Surrogate-model predictions

## wurtzite gallium mononitride in No. 186, Ga-site Al neighboring Ga-site Y
ML-estimated HSE06 hybrid DFT results
binding energy of the complex for (Al(Ga)-Y(Ga))^{×} from Al(Ga)^{×} + Y(Ga)^{×} (positive if bound): 0.03 eV

## α-quartz silicon(IV) oxide in No. 154, Si-site Nb neighboring the O self-interstitial
ML-HSE06 hybrid DFT results
remark: shallow levels aren't counted
E(-1/-2) - E_VBM: 7.45 eV

## 4H-SiC in P63mc, Fe on Si's site next to Mg on Si's site
ML-predicted HSE06 hybrid DFT results
binding energy of the complex for (Fe(Si)-Mg(Si))′ from Fe(Si)^{×} + Mg(Si)′ (positive if bound): 0.64 eV

## hafnium(IV) silicate in No. 141, O-site Cl neighboring O-site Te
ML-HSE06 hybrid DFT results
binding energy of the complex for neutral defects (positive if bound): 0.79 eV

## monoclinic hafnium(IV) oxide in No. 14, Hf-on-O antisite neighboring O-site N
ML-estimated HSE06 hybrid DFT results
binding energy of the complex for (Hf(O)-N(O))^{•••} from Hf(O)^{••••} + N(O)′ (positive if bound): 2.25 eV

## 2H-WSe2 in P63/mmc, B on W's site next to Cl on Se's site
estimated HSE06 hybrid DFT results
remark: shallow levels aren't counted
E_CBM - E(-1/-2): 0.7 eV

## cubic scandium sesquioxide, O-site C neighboring Sc-site Cu
surrogate HSE06 hybrid DFT results
remark: shallow levels aren't counted
E(-3/-4) - E_VBM: 4.4 eV

## rutile TiO2 in P42/mnm, C on O's site next to Na on Ti's site
ML-estimated HSE06 hybrid DFT results
remark: shallow levels aren't counted
E_CBM - E(+1/-1): 0.53 eV

## Al2O3 in R-3c, Te migration by the vacancy mechanism, corundum, on O's site, paired with a vacancy of O, charge 0
surrogate r2SCAN meta-GGA results
migration barrier: 5 eV

## indium gallium zinc oxide in No. 10, Ga-site Mg neighboring In-site Si, an ordered alloy
ML-HSE06 hybrid DFT results
binding energy of the complex for (Mg(Ga)-Si(In))^{×} from Mg(Ga)′ + Si(In)^{•} (positive if bound): 0.48 eV

## diamond-cubic elemental silicon, vacancy-mediated B diffusion on the Si sublattice, q = +1
ML-predicted r2SCAN meta-GGA results
migration barrier: 2.08 eV

## monoclinic zirconium(IV) oxide in No. 14, Zr-site Hf neighboring interstitial Na
estimated HSE06 hybrid DFT results
binding energy of the complex for (Hf(Zr)-Na(i))′ from Hf(Zr)^{×} + Na(i)′ (positive if bound): 0.08 eV

## 2H-tungsten(IV) sulfide, W-site Mg neighboring a vacancy on the S sublattice
estimated HSE06 hybrid DFT results
remark: shallow levels aren't counted
E(-2/-3) - E_VBM: 1.02 eV

## c-boron nitride, B-site Ba neighboring interstitial F
ML-predicted HSE06 hybrid DFT results
binding energy of the complex for (Ba(B)-F(i))^{••} from Ba(B)^{•} + F(i)^{•} (positive if bound): 1.59 eV

## bixbyite In2O3 in Ia-3, Mo on In's site next to interstitial Fe
ML-estimated HSE06 hybrid DFT results
remark: shallow levels aren't counted
E_CBM - E(+2/+1): 0.36 eV

## β-trisilicon tetranitride in No. 176, Si-site La neighboring Si-site Mn
ML-HSE06 hybrid DFT results
binding energy of the complex for (La(Si)-Mn(Si))′′′ from La(Si)′ + Mn(Si)′′ (positive if bound): -0.95 eV